# Neural-network predictions for known or invented materials (not calculations)

We ran ML-r2SCAN+rVV10 with HSE06 band edges on V(110) on Sr-ended SrZrO3(101) (orthorhombic perovskite structure) and found that its electron barrier is 0.79 eV.

We ran ML-r2SCAN+rVV10 with HSE06 band edges on Ag(111) on CaTiO3(100) (orthorhombic perovskite structure) and found that its electron barrier is 0.29 eV.